Ti7CrGe12 (Pm, #6) by ML-r²SCAN → rigidity modulus 77 GPa
FeCoIr2 (P4/mmm, #123), (1 1 1) surface plane by ML-r²SCAN → electron work function 5.13 eV
CuMn3Cr8S16 (R3m, #160) by ML-r²SCAN → plasma energy 0.94 eV
hexagonal SrCuAs (11-20) with a face-centered cubic Al (111) overlayer by ML-r2SCAN+rVV10 with HSE06 band edges (remark: this method failed a lab check) → electron barrier height 0.38 eV
Sr9Nb12Bi14Te16 (Immm, #71) by ML-r2SCAN+rVV10, quasi-harmonic to first order → r²SCAN orientation-averaged coefficient of linear thermal expansion at 300 K 11.1 ppm/K
cubic Ba2MgWO6 (110) with a cubic LaTe (100) overlayer by ML-r2SCAN+rVV10 with HSE06 band edges (remark: this method failed a lab check) → electron barrier height 0.15 eV
BiGeSbO6 (P312, #149) by ML-r²SCAN → electron effective mass m* 0.47 m_e
KSbTe2 (I4/mcm, #140), (1 1 0) surface plane by ML-r2SCAN+rVV10 → IP 3.24 eV